Predictions of a model fitted to DFT for known or invented materials.

Calculations on KBe4SbO7 [P63mc, hexagonal] with ML-HSE06 yield a predicted minimum direct band gap of 5.73 eV.

Calculations on BaSeO3 (barium selenite) [C2/m, monoclinic] with ML-HSE06 yield a predicted minimum direct band gap of 5.37 eV.

With ML-HSE06, we obtain for K2PaI4Br2 [C2/m] a predicted minimum direct band gap of 3.07 eV.

Calculations on In3Ga4O9(AsO4) [Pm] with ML-r2SCAN+rVV10 yield a predicted minimum direct band gap of 2.17 eV.

With ML-HSE06, we obtain for MgInCl4 [I-4, tetragonal] a predicted minimum direct band gap of 3.38 eV.

Calculations on ZnTeO3 [P21/c] with ML-r2SCAN yield a predicted minimum direct band gap of 3.94 eV.

Calculations on BaY8Ga6O22 [C2/c] with ML-HSE06 yield a predicted minimum direct band gap of 5.39 eV.

With ML-r2SCAN+rVV10, we obtain for Bi4P8O17 [Cm, monoclinic] a predicted minimum direct band gap of 1.72 eV.

Calculations on Ba6Cu13Ag2Ge6O27 [P-421m, tetragonal] with ML-r2SCAN yield a predicted minimum direct band gap of 0.47 eV.

With ML-HSE06, we obtain for CaSnF4 [P21/c, monoclinic] a predicted minimum direct band gap of 4.84 eV.

With ML-HSE06, we obtain for K2CdSbAsO6 [Pbca] a predicted minimum direct band gap of 4.32 eV.

With ML-r2SCAN, we obtain for Rb2CuAsO4 [P21/m, monoclinic] a predicted minimum direct band gap of 2.32 eV.

Calculations on Cs2CdO2 [Cmce] with ML-HSE06 yield a predicted minimum direct band gap of 3.07 eV.

With ML-HSE06, we obtain for Tl6Ge3Te4Se8 [C2/m, monoclinic] a predicted minimum direct band gap of 1.19 eV.

Calculations on SrMg2SiCl4F6 [P4/mmm, tetragonal] with ML-optB86b-vdW yield a predicted minimum direct band gap of 5.06 eV.

With ML-HSE06, we obtain for InIrO3 [P63/mmc] a predicted minimum direct band gap of 2.21 eV.

Calculations on Ca2GeF8 [P-1, triclinic] with ML-r2SCAN yield a predicted minimum direct band gap of 6.62 eV.

Calculations on CaBiO2I [Cmcm, orthorhombic] with ML-r2SCAN yield a predicted minimum direct band gap of 3.67 eV.

Calculations on Sn7H6LiN5 [P21/c, monoclinic] with ML-r2SCAN+rVV10 yield a predicted minimum direct band gap of 1.71 eV.

With ML-r2SCAN, we obtain for LiZrRuSb [F-43m] a predicted minimum direct band gap of 1.98 eV.

Calculations on LiCaP [P-43m, cubic] with ML-HSE06 yield a predicted minimum direct band gap of 2.32 eV.

With ML-r2SCAN, we obtain for RaSrRhO5 [Pc, monoclinic] a predicted minimum direct band gap of 0.61 eV.

Calculations on Rb2TlCd2Cl7 [I4/mmm, tetragonal] with ML-HSE06 yield a predicted minimum direct band gap of 4.65 eV.

Calculations on Cs7MgTe5F23 [P-1, triclinic] with ML-HSE06 yield a predicted minimum direct band gap of 2.49 eV.